a-(In2O3)0.29(SiO2)0.529(HfO2)0.181 | ML-r2SCAN+rVV10 (remark: a learned potential made the glass) | formation energy: -2.58 eV atom⁻¹